Calculated results with some random noise added

Within approximate HSE06, Hf on Ga's site next to a vacancy of Ga in beta-Ga2O3 in C2/m (remark: Hf_Ga–v_Ga can rearrange into a lower defect; v_Ga can rearrange into a lower defect) is found to have a binding energy of the neutral pair of 3.72 eV.